Machine-learning estimates for materials that may not exist (not simulated directly)

## amorphous Sb56Al26Mg9Ti9 oxide
an ML model of a learned potential results
specific mass: 4.14 g/cc

## amorphous Mg18.6Si14.2Zr3.6Ti3.2O60.5
an ML model of a learned potential results
specific mass: 3.05 g/cc

## amorphous Mg54Si38Y8 oxynitride with 22% N
an ML model of a learned potential results
specific mass: 3.08 g/cc

## amorphous Si29.1Mg9.2O50.6N11.1
an ML model of a learned potential results
specific mass: 2.54 g/cc

## amorphous germanium-tellurium-selenium (39 at.% Ge, 20 at.% Te and 41 at.% Se)
an ML model of a learned potential results
specific mass: 4.67 g/cc

## amorphous Si29La7.7O50.6N12.7
an ML model of a learned potential results
specific mass: 3.40 g/cc

## amorphous Si71Sr22Y7 oxide
an ML model of a learned potential results
specific mass: 2.97 g/cc

## amorphous As22Ge20Se42S16
an ML model of a learned potential results
specific mass: 3.83 g/cc

## amorphous Si32.8Ti2.5O53.1N11.7
an ML model of a learned potential results
specific mass: 2.43 g/cc

## amorphous Si13.7Al12.5Y8.9Ti1.8O63.1
an ML model of a learned potential results
specific mass: 3.24 g/cc

## amorphous germanium-silicon-antimony-tellurium-selenium (14 at.% Ge, 17 at.% Si, 21 at.% Sb, 12 at.% Te and 36 at.% Se)
an ML model of a learned potential results
specific mass: 4.43 g/cc

## amorphous Si21La12.2Al5O49.4N12.3
an ML model of a learned potential results
specific mass: 4.04 g/cc

## amorphous Si27.2Sc9.5Ti1.1O44.8N17.4
an ML model of a learned potential results
specific mass: 2.84 g/cc

## amorphous Al19.6Si19.6O45N15.8
an ML model of a learned potential results
specific mass: 2.74 g/cc

## amorphous Si18.6La9.3Ta4.8Al1.7O65.6
an ML model of a learned potential results
specific mass: 4.24 g/cc

## amorphous Al18.3Si9.9Mg5.3Ti4.6O61.8
an ML model of a learned potential results
specific mass: 2.78 g/cc